Surrogate-model predictions

At the ML-estimated r2SCAN+rVV10 level, P63/mmc Sr(10-10) on R-3m RbHoSe2(0001) (remark: this method failed a lab check: work of separation) shows an ideal work of separation of 0.82 J m⁻².

According to ML-estimated r2SCAN+rVV10, the interface between NiAl(110) and Ti-terminated Ti5Si3(10−11) (remark: this method has passed no lab check, and failed one on pairs that react) has an ideal work of separation of 3.18 J m⁻².

At the ML-estimated r2SCAN+rVV10 level, the interface between Na(110) and Li2CO3(001) (remark: this method failed a lab check: a work of adhesion's change between two substrates) shows an ideal work of separation of 0.44 J m⁻².

According to ML-estimated r2SCAN+rVV10, a film of ZrRu(100) on Na4OI2(001) (remark: this method failed a lab check: work of separation) has an ideal work of separation of 0.99 J m⁻².

At the ML-estimated r2SCAN+rVV10 level, a film of δ-NbN(100) on GaO2H(100) (remark: this method failed a lab check: work of separation) shows an ideal work of separation of 0.91 J m⁻².

According to ML-estimated r2SCAN+rVV10, the interface between V(110) and Ga-terminated Ti2GaC(0001) (remark: this method has passed no lab check, and failed one on pairs that react) has an ideal work of separation of 4.05 J m⁻².

At the ML-estimated r2SCAN+rVV10 level, P6/mmm NbB2(11-20) on P63/mmc Ta4AlC3(0001) shows an ideal work of separation of 4.76 J m⁻².

At the ML-estimated r2SCAN+rVV10 level, a film of Sr2Ge(001) on Sr4P2O(110) shows an ideal work of separation of 0.69 J m⁻².

At the ML-estimated r2SCAN+rVV10 level, Cmce CoGe2(110) on R3m NiS(02-21) shows an ideal work of separation of 2.16 J m⁻².

At the ML-estimated r2SCAN+rVV10 level, P-6m2 MoC(10-10) on Amm2 BaTiO3(100) (remark: this method failed a lab check: work of separation) shows an ideal work of separation of 1.41 J m⁻².

According to ML-estimated r2SCAN+rVV10, the interface between Bi(0001) and Si-terminated RuSi(111) (remark: this method has passed no lab check, and failed one on pairs that react) has an ideal work of separation of 0.87 J m⁻².

According to ML-estimated r2SCAN+rVV10, a film of AlTi4N3(0001) on Nb3Sn(110) has an ideal work of separation of 4.07 J m⁻².

At the ML-estimated r2SCAN+rVV10 level, a film of CoS2(100) on YCu5(10-10) shows an ideal work of separation of 3.14 J m⁻².

According to ML-estimated r2SCAN+rVV10, C2/m BiS2(10-1) on I4/mmm Ba2ZrO4(001) has an ideal work of separation of 0.86 J m⁻².

According to ML-estimated r2SCAN+rVV10, a film of HfGe2(021) on SrS2(112) (remark: this method failed a lab check: work of separation) has an ideal work of separation of 0.97 J m⁻².

At the ML-estimated r2SCAN+rVV10 level, Pm-3m YPt3(100) on I4/mmm SrGa4(112) shows an ideal work of separation of 3.5 J m⁻².